Within ML-DFT-r2SCAN, Ba6InGa(105) [I4/mmm] is found to have a WF of 2.42 eV.
Within ML-DFT-r2SCAN, Ca16SnV15O48 [P-1] is found to have a predicted energy band gap of 0.00 eV.
the PbTiO3–PbGe0.5Ti0.5O3 heterointerface (substrate: K0.5Ag0.5NbO3(001)) was studied in an ML model of a dielectric-dependent hybrid+SOC (remark: this method failed a lab check), where its valence-band offset (PbTiO3 minus PbTi0.5Ge0.5O3) equals 0.09 eV.
Within ML-HSE06+SOC, Si0.875Sn0.125/ZnSe on GaAs(001) (remark: this method failed a lab check) is found to have a valence-band offset (Si0.875Sn0.125 minus ZnSe) of 1.04 eV.